Output of a DFT surrogate for real and hypothetical materials

amorphous Si73B16Fe8Cr3; ML-r2SCAN (remark: a learned potential made the glass); bond length (mean) 2.400 Å
amorphous Ga48Si23Mo16Zn13 oxide; ML-r2SCAN+rVV10 (remark: a learned potential made the glass); bond length (mean) 1.840 Å
a-Se43Ge39Si18; ML-r2SCAN+rVV10 (remark: a learned potential made the glass); bond length (mean) 2.418 Å
amorphous Hf33In28P23Ge16 oxide; ML-r2SCAN+rVV10 (remark: a learned potential made the glass); bond length (mean) 1.981 Å
amorphous Sb25As13S62; ML-r2SCAN+rVV10 (remark: a learned potential made the glass); bond length (mean) 2.417 Å
a-TiO2-SiO2 (44 mol% SiO2, balance TiO2); ML-r2SCAN+rVV10 (remark: a learned potential made the glass); bond length (mean) 1.783 Å
Co53Al19Zr16P12 amorphous alloy; ML-r2SCAN (remark: a learned potential made the glass); bond length (mean) 2.652 Å
a-Ge51Te35As14; ML-r2SCAN+rVV10 (remark: a learned potential made the glass); bond length (mean) 2.606 Å
a-Y2O3-MgO-La2O3 (molar ratio 33.6:47.3:19.1); ML-r2SCAN+rVV10 (remark: a learned potential made the glass); bond length (mean) 2.269 Å
a-SiO2-K2O (molar ratio 74.2:25.8); ML-r2SCAN+rVV10 (remark: a learned potential made the glass); bond length (mean) 2.277 Å
a-Y2O3-HfO2-Al2O3 (molar ratio 71.4:21.4:7.1); ML-r2SCAN+rVV10 (remark: a learned potential made the glass); bond length (mean) 2.239 Å
amorphous Sn60Sb40 oxide; ML-r2SCAN+rVV10 (remark: a learned potential made the glass); bond length (mean) 2.040 Å
a-In2O3-SiO2-SnO2-Y2O3 (molar ratio 33.3:29.8:28.4:8.5); ML-r2SCAN+rVV10 (remark: a learned potential made the glass); bond length (mean) 2.077 Å
a-S84As8Se8; ML-r2SCAN+rVV10 (remark: a learned potential made the glass); bond length (mean) 2.132 Å
a-In54Te46; ML-r2SCAN+rVV10 (remark: a learned potential made the glass); bond length (mean) 2.871 Å
a-In2O3-Ga2O3-MgO-ZnO (molar ratio 46:31:15.9:7.1); ML-r2SCAN+rVV10 (remark: a learned potential made the glass); bond length (mean) 2.057 Å
a-MgO-HfO2-SrO-Lu2O3 (molar ratio 71.4:14.3:12.2:2); ML-r2SCAN+rVV10 (remark: a learned potential made the glass); bond length (mean) 2.131 Å
amorphous As28Ge12Si15Se45; ML-r2SCAN+rVV10 (remark: a learned potential made the glass); bond length (mean) 2.391 Å
amorphous Si oxynitride with 6% N; ML-r2SCAN+rVV10 (remark: a learned potential made the glass); bond length (mean) 1.630 Å
a-Se51Si29As20; ML-r2SCAN+rVV10 (remark: a learned potential made the glass); bond length (mean) 2.340 Å
a-Ga2O3-SiO2-WO3-SnO2 (molar ratio 22.7:44.2:18.4:14.7); ML-r2SCAN+rVV10 (remark: a learned potential made the glass); bond length (mean) 1.806 Å
Hf83Ge17 amorphous alloy; ML-r2SCAN+rVV10 (remark: a learned potential made the glass); bond length (mean) 3.051 Å
a-Te44Se40Ge12Sb4; ML-r2SCAN+rVV10 (remark: a learned potential made the glass); bond length (mean) 2.585 Å
a-TiO2-Nb2O5 (molar ratio 91.3:8.7); ML-r2SCAN+rVV10 (remark: a learned potential made the glass); bond length (mean) 1.944 Å
a-C80Ni20 (mass density 2.013 g cm⁻³); ML-r2SCAN+rVV10 (remark: a learned potential made the glass); bond length (mean) 1.639 Å
amorphous Hf39Ni34Zr27 oxide; ML-r2SCAN+rVV10 (remark: a learned potential made the glass); bond length (mean) 2.108 Å
a-S42Se41Hf13Sb4; ML-r2SCAN+rVV10 (remark: a learned potential made the glass); bond length (mean) 2.382 Å
amorphous Si70B30 oxynitride with 30% N; ML-r2SCAN+rVV10 (remark: a learned potential made the glass); bond length (mean) 1.599 Å
amorphous S46Zn36La9Al9 oxide; ML-r2SCAN+rVV10 (remark: a learned potential made the glass); bond length (mean) 1.879 Å
amorphous Si19Ge10S23Se48; ML-r2SCAN+rVV10 (remark: a learned potential made the glass); bond length (mean) 2.274 Å
Hf43Fe40B17 amorphous alloy; ML-r2SCAN (remark: a learned potential made the glass); bond length (mean) 2.729 Å
a-Al2O3-GeO2-ZrO2 (molar ratio 46:39.4:14.6); ML-r2SCAN+rVV10 (remark: a learned potential made the glass); bond length (mean) 1.854 Å